Learned estimates of DFT results for known or invented materials (not calculations)

Task: estimate the ML-r²SCAN+rVV10 result for C10H20MgO12 (P-1).
Answer: predicted VBM–CBM gap 3.56 eV

Q: What does ML-DFT-HSE06 give for Se(Cl) in Cs3(B12H12)Cl (R-3m) (remark: further charges may be stable)?
A: The (0/1−) charge transition level above the VBM is 2.91 eV.

Task: estimate the ML-DFT-r2SCAN result for the Co2Be11(100) surface (Imm2).
Answer: surface energy γ 2.53 J m-2

Q: What does ML-DFT-r2SCAN give for MgIrZn2 (Fm-3m)?
A: The bulk elastic modulus is 138 GPa.